Estimates, from a fitted model

Each compound, then its ML-estimated band gap [eV]
Lu0.56Er0.44VO4 (I41/amd) | 3.65
Y8Nb7Se22 | 0.58
Sr3YbB3O8.77S0.23 | 3.79
Ta2MnS6 | 1.07
CrGa0.8Sc0.2Se3 | 1.10
BaAg1.98Li0.02GeSe4 | 1.55
NaSn0.3Ga0.7 | 0.54
Nb2GeTe4 | 0.23
AlAuBr4 (P-42c) | 3.59
AgMgOCl | 3.40
KCdAs | 0.43
Rb0.92Na0.08O2 | 1.83
Cu2.03Zn1.04Ge0.6534Al0.0066Si0.31Se4 | 1.51
Nd0.01La0.99TaO4 | 4.22
Ga0.1Nd1.9Pb2O7 | 2.48
Li2SrSnO4 | 4.47
Sn0.02Pb0.98O | 2.24
CsPbBr0.65Cl2.35 | 2.82
KAu2Br7 | 1.68
Rb2BaTa2Se11 | 1.60
Al0.76AsGa0.24 | 2.19
Mn2SeI2 | 3.36
Si0.04Ge0.96 | 0.76
RbAg0.01Cr2.99S5 | 1.23